Properties predicted by machine learning for known or invented materials (not simulated directly):

Task: estimate the ML-r2SCAN result for NdOs₄Sn₁₂ (Im3̄, cubic).
Answer: imaginary part of the dielectric constant due to interband transitions at 5 eV 12

Task: estimate the ML-r2SCAN result for Sr2AlSi (P21/m).
Answer: imaginary part of the dielectric constant due to interband transitions at 5 eV 5.4

Q: What does ML-r2SCAN+rVV10 give for Cs₂Lu₂Sb₂Se (I4/mmm, tetragonal)?
A: The imaginary part of the dielectric constant due to interband transitions at 5 eV is 5.9.

Task: estimate the ML-r2SCAN result for MgPt₉Al₂ (P4/mmm, tetragonal).
Answer: imaginary part of the dielectric constant due to interband transitions at 5 eV 6.3

Task: estimate the ML-r2SCAN result for YbZrGaAl (Pmmm, orthorhombic).
Answer: imaginary part of the dielectric constant due to interband transitions at 5 eV 8.4

Q: What does ML-r2SCAN give for Ca2Ni2Sb (P4/mbm)?
A: The imaginary part of the dielectric constant due to interband transitions at 5 eV is 5.2.

Task: estimate the ML-r2SCAN result for SrCr₄Ge₆ (I4̄2m, tetragonal).
Answer: imaginary part of the dielectric constant due to interband transitions at 5 eV 11

Q: What does ML-r2SCAN give for La₃Ag₇As₄ (C2/m, monoclinic)?
A: The imaginary part of the dielectric constant due to interband transitions at 5 eV is 7.6.

Q: What does ML-r2SCAN give for MoAu₂Zn₆ (P6̄2m, hexagonal)?
A: The imaginary part of the dielectric constant due to interband transitions at 5 eV is 7.2.

Q: What does ML-r2SCAN give for Ti₁₉Al₆Ga₂ (P6₃/mmc, hexagonal)?
A: The imaginary part of the dielectric constant due to interband transitions at 5 eV is 7.1.

Task: estimate the ML-r2SCAN+rVV10 result for Ni4Sb2N (I4/mmm).
Answer: imaginary part of the dielectric constant due to interband transitions at 5 eV 8.3

Q: What does ML-r2SCAN give for Sc₅Si₃ (I4/mcm, tetragonal)?
A: The imaginary part of the dielectric constant due to interband transitions at 5 eV is 9.

Task: estimate the ML-r2SCAN result for MgPdHf₄ (F4̄3m, cubic).
Answer: imaginary part of the dielectric constant due to interband transitions at 5 eV 7.7

Q: What does ML-r2SCAN give for Ho4C2TeSe (P-6m2)?
A: The imaginary part of the dielectric constant due to interband transitions at 5 eV is 8.4.

Q: What does ML-r2SCAN give for V₂RuP (R3m, rhombohedral)?
A: The imaginary part of the dielectric constant due to interband transitions at 5 eV is 10.

Task: estimate the ML-r2SCAN result for Ga₄Rh₁₅Sn (P4/mmm, tetragonal).
Answer: imaginary part of the dielectric constant due to interband transitions at 5 eV 6.3

Task: estimate the ML-r2SCAN result for InMo₂N₃ (R3m, rhombohedral).
Answer: imaginary part of the dielectric constant due to interband transitions at 5 eV 12

Q: What does ML-r2SCAN give for Y₂Ir₅C₄ (Fmmm, orthorhombic)?
A: The imaginary part of the dielectric constant due to interband transitions at 5 eV is 9.

Task: estimate the ML-r2SCAN result for Ti₂Cu₂Zn (Cmmm, orthorhombic).
Answer: imaginary part of the dielectric constant due to interband transitions at 5 eV 8.1

Task: estimate the ML-r2SCAN result for V₆Cu₃Mo₁₁Rh₂₀ (P6̄m2, hexagonal).
Answer: imaginary part of the dielectric constant due to interband transitions at 5 eV 11

Q: What does ML-r2SCAN give for Ti₆WIn (R3̄m, rhombohedral)?
A: The imaginary part of the dielectric constant due to interband transitions at 5 eV is 9.

Q: What does ML-r2SCAN give for Ba₂NiIrSi₄ (Amm2, orthorhombic)?
A: The imaginary part of the dielectric constant due to interband transitions at 5 eV is 7.6.

Q: What does ML-r2SCAN give for Ba₂Au₄GeSi₃ (P4̄m2, tetragonal)?
A: The imaginary part of the dielectric constant due to interband transitions at 5 eV is 6.7.

Q: What does ML-r2SCAN give for Nb2CuAs (P21/m)?
A: The imaginary part of the dielectric constant due to interband transitions at 5 eV is 11.

Q: What does ML-r2SCAN give for Zr₆TaIn₅ (I4₁md, tetragonal)?
A: The imaginary part of the dielectric constant due to interband transitions at 5 eV is 10.

Task: estimate the ML-r2SCAN result for La₄CaAu₅ (P4/mmm, tetragonal).
Answer: imaginary part of the dielectric constant due to interband transitions at 5 eV 9

Q: What does ML-r2SCAN give for Zr₅TiSiGeRh₇ (C2/m, monoclinic)?
A: The imaginary part of the dielectric constant due to interband transitions at 5 eV is 12.

Q: What does ML-r2SCAN give for Y₄ZrAs₅ (I422, tetragonal)?
A: The imaginary part of the dielectric constant due to interband transitions at 5 eV is 10.

Q: What does ML-r2SCAN give for Mo₃V₂Bi₂ (C2/m, monoclinic)?
A: The imaginary part of the dielectric constant due to interband transitions at 5 eV is 12.

Task: estimate the ML-r2SCAN result for Y₆CuS₅ (C2/m, monoclinic).
Answer: imaginary part of the dielectric constant due to interband transitions at 5 eV 4.3

Q: What does ML-r2SCAN give for La₂NiAu₃Sn₄ (P4̄m2, tetragonal)?
A: The imaginary part of the dielectric constant due to interband transitions at 5 eV is 7.3.

Q: What does ML-r2SCAN+rVV10 give for Sc₅MgSb₆ (C2/m, monoclinic)?
A: The imaginary part of the dielectric constant due to interband transitions at 5 eV is 8.1.